# Machine-learning estimates (not calculations)

V2AlC (0001) grown on GaAs (111)B
functional: ML-r2SCAN+rVV10
remark: this method failed a lab check
work of separation: 3.7 J/m2

amorphous Ca54Y29Pb17
functional: ML-r2SCAN meta-GGA
remark: a learned potential made the glass; the modulus is about 15% above a fully relaxed glass's
Young's modulus E: 26 GPa

Fm-3m Pb(111) on P-3m1 CaMg2Sb2(0001)
functional: ML-r2SCAN+rVV10 with HSE06 band edges
remark: this method failed a lab check
n-type Schottky barrier height: 0.8 eV

VPd2 on SiGe(110)
functional: ML-r2SCAN with HSE06 band edges
remark: this method failed a lab check
n-type Schottky barrier height: 0.8 eV

C15H14FYO4 in Pc, monoclinic
functional: ML-r2SCAN+rVV10
effective mass of a hole (m*h): 7 mₑ

glassy GeAsSe (atomic ratio Ge:As:Se = 15:9:76)
functional: ML-HSE06 hybrid DFT
remark: a learned potential made the glass
predicted band gap excluding tail states: 2.3 eV

La2CaO4(100) surface in Pnma, orthorhombic, from the bulk band edges
functional: ML-r2SCAN meta-GGA
ionization energy: 4.3 eV

Ta3Y2SmBa6O18 in C2/m, monoclinic
functional: ML-HSE06 hybrid DFT
remark: 4f levels left out
predicted band-gap energy: 4.9 eV

amorphous Si78Ca18Ti4 oxide
functional: ML-r2SCAN+rVV10
remark: a learned potential made the glass
Young's modulus E: 64 GPa

Ag3VSe2Te2 in Cmm2
functional: ML-r2SCAN+rVV10
incompressibility: 22 GPa

FeK2H6 in Fm-3m, cubic
functional: ML-r2SCAN meta-GGA
CBM effective mass: 2.5 mₑ

Al2Ba3P4(010) surface in C2/c, monoclinic, from the bulk band edges
functional: ML-HSE06 hybrid DFT
ionization energy: 3.2 eV